# Neural-network predictions for known or invented materials

orthorhombic Cr3C2 (101)/cubic Ge (100); ML-r²SCAN+rVV10 with HSE06 band edges (remark: this method failed a lab check); Φ_Bn: 0.61 eV
bcc Ta (110)/trigonal CaMg2N2 (10-11); ML-r²SCAN+rVV10 with HSE06 band edges (remark: this method failed a lab check); Φ_Bn: 1.23 eV
hexagonal MoN (10-10)/orthorhombic Ca2SnO4 (010); ML-r²SCAN+rVV10 with HSE06 band edges (remark: this method failed a lab check); Φ_Bn: 0.74 eV
tetragonal Mo2B (101)/tetragonal CdSnP2 (100); ML-r²SCAN+rVV10 with HSE06 band edges (remark: this method failed a lab check); Φ_Bn: 0.50 eV
Fm-3m HoAs(100) on Fm-3m PbSe(100); ML-r²SCAN+rVV10 with HSE06 band edges (remark: this method failed a lab check; 4f levels left out); Φ_Bn: -0.14 eV
orthorhombic FeAl3Si2 (001)/tetragonal Ba2ZrO4 (001); ML-r²SCAN+rVV10 with HSE06 band edges (remark: this method failed a lab check); Φ_Bn: 0.27 eV
Fm-3m DyH2(111) on Immm RbO(011); ML-r²SCAN+rVV10 with HSE06 band edges (remark: this method failed a lab check; 4f levels left out); Φ_Bn: 2.48 eV
cubic FeCo (110)/fluorite ThO2 (111), fit 2; ML-r²SCAN+rVV10 with HSE06 band edges (remark: this method failed a lab check); Φ_Bn: 2.26 eV
orthorhombic Nb3B4 (001)/monoclinic As2Te3 (100); ML-r²SCAN+rVV10 with HSE06 band edges (remark: this method failed a lab check); Φ_Bn: 0.21 eV
cubic TiN (100)/tetragonal Pb2ZrTiO6 (100) [perovskite (110)]; ML-r²SCAN+rVV10 with HSE06 band edges (remark: this method failed a lab check); Φ_Bn: 0.60 eV
cubic ZrB12 (100)/orthorhombic InBr (010); ML-r²SCAN+rVV10 with HSE06 band edges (remark: this method failed a lab check); Φ_Bn: 0.60 eV
P4/mmm FePt(101) on Fd-3m Si(111); ML-r²SCAN+rVV10 with HSE06 band edges (remark: this method failed a lab check); Φ_Bn: 0.64 eV
hcp Os (10-11)/rhombohedral Sb2Te3 (0001); ML-r²SCAN+rVV10 with HSE06 band edges (remark: this method failed a lab check); Φ_Bn: -0.14 eV
I4/mmm TiAl3(101) on Fd-3m La2Hf2O7(110); ML-r²SCAN+rVV10 with HSE06 band edges (remark: this method failed a lab check); Φ_Bn: 1.73 eV
bcc K (110)/monoclinic ScNbO4 (110); ML-r²SCAN+rVV10 with HSE06 band edges (remark: this method failed a lab check); Φ_Bn: 0.49 eV
β-Ta2N (0001)/half-Heusler YNiSb (110); ML-r²SCAN+rVV10 with HSE06 band edges (remark: this method failed a lab check); Φ_Bn: 0.10 eV
monoclinic Pt5Se4 (001)/trigonal AgAlSe2 (10-10); ML-r²SCAN+rVV10 with HSE06 band edges (remark: this method failed a lab check); Φ_Bn: 0.82 eV
WC-type MoP (10-10)/trigonal GeO2 (01-11), fit 2; ML-r²SCAN+rVV10 with HSE06 band edges (remark: this method failed a lab check); Φ_Bn: 1.38 eV
hexagonal WN (10-12)/tetragonal MgSiAs2 (110); ML-r²SCAN+rVV10 with HSE06 band edges (remark: this method failed a lab check); Φ_Bn: 0.73 eV
Fm-3m NbN(100) on P-4m2 InBAs2(112) [zincblende (110)]; ML-r²SCAN+rVV10 with HSE06 band edges (remark: this method failed a lab check); Φ_Bn: 0.77 eV
fcc Ni (111)/trigonal CaZn2As2 (0001); ML-r²SCAN+rVV10 with HSE06 band edges (remark: this method failed a lab check); Φ_Bn: 0.67 eV
MAX-phase V2GaC (0001)/cubic HfO2 (111); ML-r²SCAN+rVV10 with HSE06 band edges (remark: this method failed a lab check); Φ_Bn: 1.37 eV
fcc Rh (100)/monoclinic Ta2O5 (100); ML-r²SCAN+rVV10 with HSE06 band edges (remark: this method failed a lab check); Φ_Bn: 1.16 eV
fcc Cu (111)/monoclinic MgGeO3 (110); ML-r²SCAN+rVV10 with HSE06 band edges (remark: this method failed a lab check); Φ_Bn: 0.71 eV
cubic LaSe (100)/cubic CsH (100); ML-r²SCAN+rVV10 with HSE06 band edges (remark: this method failed a lab check); Φ_Bn: -0.04 eV
cubic FeRh (110)/InSe (0001) [P-6m2]; ML-r²SCAN+rVV10 with HSE06 band edges (remark: this method failed a lab check); Φ_Bn: 0.12 eV
orthorhombic HfSi (001)/wolframite InNbO4 (010); ML-r²SCAN+rVV10 with HSE06 band edges (remark: this method failed a lab check); Φ_Bn: 0.75 eV
R32 Ni3S2(01-12) on F-43m CuI(110); ML-r²SCAN+rVV10 with HSE06 band edges (remark: this method failed a lab check); Φ_Bn: 1.76 eV
bcc Na (110)/β-TeO3 (0001); ML-r²SCAN+rVV10 with HSE06 band edges (remark: this method failed a lab check); Φ_Bn: -0.26 eV
cubic Ca (110)/rhombohedral Ga7Te10 (01-12); ML-r²SCAN+rVV10 with HSE06 band edges (remark: this method failed a lab check); Φ_Bn: 0.50 eV
fcc Al (110)/orthorhombic LaFeO3 (100); ML-r²SCAN+rVV10 with HSE06 band edges (remark: this method failed a lab check); Φ_Bn: 1.05 eV
P-3m1 Sb2Te(0001) on F-43m SiGe(110), fit 2; ML-r²SCAN+rVV10 with HSE06 band edges (remark: this method failed a lab check); Φ_Bn: 0.74 eV